Learned estimates of DFT results for materials that may not exist:

- amorphous 47.4B2O3–19K2O–27.6SiO2–6P2O5 (mol%): ML-r²SCAN+rVV10 (remark: a learned potential made the glass) Young's modulus 29.6 GPa
- amorphous Bi60Ba29Ta11 oxide: ML-r²SCAN+rVV10 (remark: a learned potential made the glass) Young's modulus 37.6 GPa
- amorphous Y39Si35Al26 oxide: ML-r²SCAN+rVV10 (remark: a learned potential made the glass) Young's modulus 102 GPa
- a-Zr88N12: ML-r2SCAN (remark: a learned potential made the glass; the modulus is about 15% above a fully relaxed glass's) Young's modulus 85 GPa
- amorphous 38.5SiO2–36.3HfO2–9.9B2O3–15.4ZnO (mol%): ML-r²SCAN+rVV10 (remark: a learned potential made the glass) Young's modulus 83 GPa
- a-W39Ni17P44: ML-r2SCAN (remark: a learned potential made the glass; the modulus is about 15% above a fully relaxed glass's) Young's modulus 176 GPa
- amorphous 67.5SiO2–32.5Ta2O5 (mol%): ML-r²SCAN+rVV10 (remark: a learned potential made the glass) Young's modulus 73 GPa
- amorphous Si29Se56Te15: ML-r²SCAN+rVV10 (remark: a learned potential made the glass) Young's modulus 12.6 GPa